Estimates, from a fitted model

ML-estimated fundamental band gap [eV]:
In0.78Ga0.1As0.9N0.22 is 0.54
Pr0.3Gd0.7Ta3O9 is 4.35
Yb0.06Lu5.94MoO12 is 2.97
Ho0.6Ga0.4AgTe2 is 0.97
KB0.52Tm0.48S2 is 3.22
Cd0.29Hg0.71Se is 0.49
SnMgCs2S4 is 3.12
Fe0.79Co0.21Se is 0.88
PdSrCl4O12 is 2.64
Ga0.01P0.01S0.99Hg0.99 is 1.63
ZrGaAgSe4 is 1.25
Mo8BiErY6O30 is 1.55
Li1.94Na0.06S (Fm-3m) is 4.32
TiKSbO5 is 3.21
ScTaO4 is 5.13
Ba2Bi0.56P1.44Se5 is 1.81
V2LiPO10 is 2.29
SmHS0.99Mo0.01O5 is 5.39
CdNa4Ge2S7 is 2.96
Dy2Sn2Se7 is 1.03
Cs0.96K0.04AuI3 (I4/mmm) is 1.07
CrAgTe6P2 is 0.35
AgLi2NbTe4 is 1.38
Tl2S0.95O0.05 is 1.06